Output of a DFT surrogate for known or invented materials (not simulated directly)

Formula; Space group; Method; Remark; Result
2L-ZnAl2Se4 (SG 186); -; ML-r2SCAN+rVV10; this method failed a lab check; interfacial work of separation 0.323 J m-2
cubic Ca(100)/monoclinic BiVO4(010) interface; -; ML-r2SCAN+rVV10 with HSE06 band edges; this method failed a lab check; electron Schottky barrier 0.22 eV
ordered LiGe0.8Si0.2NbO5; P1; ML-DFT-r2SCAN; -; high-frequency dielectric constant 4.14
Cu3Au(111)/Bi2O3(−101) stack; -; ML-r2SCAN+rVV10; this method failed a lab check; ideal work of separation (W_sep) 0.76 J m-2